Calculated results with some random noise added

approximate DFT-r2SCAN gives F migration by the vacancy mechanism in GeO2 (space group P42/mnm) (rutile, on O's site, paired with a vacancy of O, charge +1) a migration barrier for 3D diffusion of 3.55 eV.
approximate DFT-r2SCAN gives Ti migration by the interstitial mechanism in SiC (space group F-43m) (3C, charge +4) a migration barrier for 3D diffusion of 3.36 eV.
approximate DFT-r2SCAN gives F migration by the interstitial mechanism in BeO (space group P63mc) (wurtzite, charge +1) (remark: At the highest saddle the closed shell isn't the lowest electronic state) a migration barrier for 3D diffusion of 2.49 eV.
approximate DFT-r2SCAN predicts that migration of the bromine interstitial in fluorite-type CaF2 (space group Fm-3m, cubic) (1- charge state) has a migration barrier in the (1 1 1) plane of 0.26 eV.
approximate DFT-r2SCAN predicts that C migration by the interstitial mechanism in BAs (space group F-43m) (zinc-blende, charge 0, unpaired electrons: 2) (remark: If the spin changes on the way, to 0 unpaired electrons, the barrier in r2SCAN could be as low as 0.84 eV; If the spin changes on the way, to 0 unpaired electrons, the barrier in HSE06 could be as low as 0.78 eV) has a migration barrier for 3D diffusion of 0.86 eV.
approximate DFT-HSE06 gives migration of the lithium interstitial in rock-salt MgO (space group Fm-3m, cubic) (1+ charge state) a migration barrier for 3D diffusion of 0.92 eV.